Ba0.5Sr0.5Sn0.5Ge0.5O3/Ba0.5Sr0.5TiO3 interface, coherently strained to (001)-oriented La0.5Y0.5LuO3
functional: an ML model of a dielectric-dependent hybrid+SOC
remark: this method failed a lab check
electron barrier from the first layer into the second: 1.14 eV

amorphous Ge20Se57Te23
functional: ML-r2SCAN+rVV10
remark: a learned potential made the glass
formation energy: -0.08 eV/atom

ZrOSn(110) slab (F-43m)
functional: ML-RPBE
adsorption energy of H by RPBE: -0.35 eV

Ni(001)/ilmenite-type MgTiO3(10−14)
functional: ML-r2SCAN+rVV10
remark: this method failed a lab check
work of separation: 1.46 J/m²